Estimates, from a fitted model

Each compound, then its ML-estimated compression modulus [gigapascals]
potassium strontium hydride (KSrH3) = 23.5
MnCr2Se4 (Fd-3m) = 73
sodium titanium vanadium oxide (NaTi2V3O13) = 71
BaCl2O6 = 26.7
strontium boride (SrB) = 37.5
manganese potassium iron arsenide (Mn0.18K0.82Fe2As2) = 45.0
GdCo intermetallic = 65
Mo3Sb6.14Te0.86 = 112